ML-r²SCAN gives Sr<sub>0.64</sub>Si<sub>0.27</sub>Sc<sub>0.09</sub>O<sub>x</sub>N<sub>y</sub> glass (N/(N+O) = 0.32) (remark: a learned potential made the glass) a formation energy of -2.4 eV/atom.
ML-r²SCAN gives amorphous Ti67Ge33 oxide (remark: a learned potential made the glass) a formation energy of -2.6 eV/atom.